Read every value below as a machine-learned estimate of what the stated method would give, not as a calculation or measurement. Some random noise has been added.

This section concerns the Tl(0001)/Fe2P-type Pd2Si(0001) interface with 4.8 atoms of C per square nanometre (remark: this method has passed no lab check, and failed one on pairs that react), whose work of separation in ML-predicted r2SCAN+rVV10 is 1.4 J/m².
Our ML-predicted r2SCAN estimate of the minimum segregation energy (interface minus semiconductor interior, at the most favourable site) for one Zr atom in an interstitial position at the interface of Sr5Ge3 on Si(110) (remark: an idealized interface) is -1.9 eV.
When a single Au interstitial at the interface between TiNi2Ga (relaxed from COD 1522461) and Si(001) (remark: an idealized interface) is treated with ML-predicted r2SCAN, the energy of segregation (dopant at the optimal interface site minus dopant in the semiconductor) is about -1.8 eV.
At the ML-predicted HSE06 level, the pair binding energy (neutral charge states, negative if unbound) for the W interstitial paired with the Sb_O substitutional defect at nearest-neighbour distance in In2O3 is 1.4 eV.
For the YSi (CrB type)/Ge(001) interface with Mg substituting for Ge (remark: an idealized interface), the bulk-to-interface transfer energy (dopant energy at the best interface site minus that in the semiconductor) at the ML-predicted r2SCAN level of theory is about -1.6 eV.
The entry for the nearest-neighbour configuration of one Sb atom in place of a host S atom and Ag occupying one W site in WS2 (P63/mmc) records the ML-predicted HSE06 defect-pair binding energy (all species neutral, positive for attraction) as 0.9 eV.
Going by ML-predicted r2SCAN, the segregation energy (minimum dopant energy over interface sites minus its energy within the semiconductor) for the H interstitial at the boundary between Si(001) and a film of YGe (remark: an idealized interface) should be -2.1 eV.
The short answer is that the ML-predicted HSE06 total neutral-cluster binding energy for a single Al2BV defect in Si (Fd-3m) is 2.8 eV.
Using ML-predicted HSE06, we find that the complex binding energy (sum of the two neutral formation energies minus that of the neutral pair) for an extra Nb atom between lattice sites directly beside substitutional Bi on the As site in AlAs is 0.3 eV.
Using ML-predicted r2SCAN+rVV10, we find that the interfacial work of separation (both surfaces relaxed, impurity retained by the one that binds it more strongly) for the interface between Ru(0001) and Ni2B(101) (CuAl2 structure) containing C at a dose of 1.3e15 cm^-2 (remark: this method has passed no lab check, and failed one on pairs that react) is 4.10 J/m².
Using ML-predicted r2SCAN+rVV10, we find that the relaxed work of separation for Sb(0001) in contact with S-ended Ti2SC(0001) (211 MAX structure) across an interface containing 1.57 ML of S (remark: this method has passed no lab check, and failed one on pairs that react) is 0.40 J/m2.
